Calculated results with some random noise added

approximate HSE run on 4H-SiC in P63mc, P on Si's site next to S on C's site finished: complex binding energy (energy cost of separating the pair) for neutral pair from neutral constituents = 1.43 eV
approximate HSE run on beta-gallia in C2/m, Ti_Ga–Zr_Ga finished: complex binding energy (energy cost of separating the pair) for Ti_Ga (q = +1) + Zr_Ga (q = +1) → (Ti_Ga-Zr_Ga) (q = +2) = -0.3 eV